formula & method & result \\
\hline
cubic MgS(100)/rhombohedral Ba2BiSbO6(11-20) heterointerface & ML-r2SCAN+rVV10 with HSE06 band edges & valence band discontinuity ΔE_v (positive if higher in MgS) 0.2 eV \\
cubic Rb2TeCl6(100)/trigonal CaMg2N2(0001) heterointerface & ML-r2SCAN+rVV10 with HSE06 band edges & valence band discontinuity ΔE_v (positive if higher in Rb2TeCl6) -2.2 eV \\
cubic Ba2MgWO6(110)/cubic AlP(110) heterointerface & ML-r2SCAN+rVV10 with HSE06 band edges & valence band discontinuity ΔE_v (positive if higher in Ba2MgWO6) -2.7 eV \\
orthorhombic BaGeO3(001)/cubic Si(100) heterointerface, lattice match 2 & ML-r2SCAN+rVV10 with HSE06 band edges & valence band discontinuity ΔE_v (positive if higher in BaGeO3) -4.2 eV \\